Approximate values from a learned model (not calculations):

Bi₄V₅Ca₄O₂₂ (space group No. 2) by ML-r2SCAN+U and HSE06 -> electronic dielectric constant 4.33
Cu₂GeO₃ (space group No. 9) by ML-r2SCANh -> electronic dielectric constant 4.82
BeBi₂S₄ (space group No. 227) by ML-r²SCAN -> electronic part of the relative permittivity at the r²SCAN level 9.8
MgCaTe₂ (space group No. 166) by ML-HSE -> electronic dielectric constant 6.54
TlCdBi₃O₆ (space group No. 146) by ML-r²SCAN -> electronic dielectric constant 5.44
Ga3AlO4F4 (space group C2) by ML-r²SCAN -> electronic part of the relative permittivity at the r²SCAN level 2.92
LuCd₂AgS₄ (space group No. 121) by ML-r²SCAN -> electronic part of the relative permittivity at the r²SCAN level 5.37
Si3Pt2GeO12 (space group I41/a) by ML-r²SCAN -> electronic dielectric constant 4.45
SrPb3O4 (space group P-62c) by ML-HSE -> electronic dielectric constant 5.11
C₂₂H₂₄O₁₆Sm₂ (space group No. 2) by ML-HSE -> electronic dielectric constant 2.71
Nd₂O₂Se (space group No. 164) by ML-HSE -> electronic dielectric constant 5.02
BaGeTeO6 (space group P312) by ML-HSE -> electronic dielectric constant 3.12
Ba₂GeSe₄ (space group No. 40) by ML-r²SCAN -> electronic part of the relative permittivity at the r²SCAN level 5.35
Th₂GeO₆ (space group No. 136) by ML-HSE -> electronic dielectric constant 4.12
Ba₂FeSb₂O₈ (space group No. 2) by ML-r2SCAN+U and HSE06 -> electronic dielectric constant 3.50
ReW₂Ca₂KO₁₂ (space group No. 15) by ML-HSE -> electronic dielectric constant 3.27
GaLaBa₂Te₅ (space group No. 36) by ML-r2SCAN and r2SCAN+rVV10 -> electronic dielectric constant 7.66
La₂LiHS₃ (space group No. 71) by ML-HSE -> electronic dielectric constant 6.21
AlGaSe₃ (space group No. 160) by ML-HSE -> electronic dielectric constant 6.50
Li₃GaP₂O₈ (space group No. 152) by ML-r²SCAN -> electronic part of the relative permittivity at the r²SCAN level 2.53
Sn₂InBi₃Se₈ (space group No. 12) by ML-HSE -> electronic dielectric constant 14.2
SnMg₂S₄ (space group No. 227) by ML-r2SCAN and r2SCAN+rVV10 -> electronic dielectric constant 5.67
CuInTi2O6 (space group C2/m) by ML-HSE06, on the structure from r2SCAN -> HSE06 electronic dielectric constant 4.57
HgBeS2 (space group I-42d) by ML-r²SCAN -> electronic dielectric constant 6.65